Neural-network predictions (not simulated directly):

We ran ML-r2SCAN+rVV10 on a dilute Si dopant in Bi in No. 166 and found that its enthalpy of solution from the pure element is 1.23 eV.

We ran ML-r2SCAN on a dilute Ge solute in Ru in P63/mmc and found that its enthalpy of solution from the pure element is 0.22 eV.

When a dilute Zr dopant in β-W is calculated with ML-r2SCAN, the enthalpy of solution from the pure element is 0.54 eV.

We ran ML-r2SCAN on a dilute Zn solute in Ti in P6/mmm and found that its enthalpy of solution from the pure element is -0.19 eV.

We ran ML-r2SCAN on a dilute Ge dopant in face-centered cubic Pt and found that its enthalpy of solution from the pure element is -0.72 eV.

We ran ML-r2SCAN on a dilute Ga dopant in face-centered cubic Zr and found that its enthalpy of solution from the pure element is -0.90 eV.

We ran ML-r2SCAN on a dilute Mg dopant in Hf in No. 191 and found that its enthalpy of solution from the pure element is 0.43 eV.